Machine-learning estimates, not calculations

Within ML-predicted r2SCAN+rVV10, ScB2(10-11) grown on AlInP2(112) [zincblende (110)] (remark: this method failed a lab check: work of separation) is found to have a work of separation of 1.77 J/m². Sr3SnO(100) grown on In(001) was studied in ML-predicted r2SCAN+rVV10, where its work of separation equals 1.19 J/m².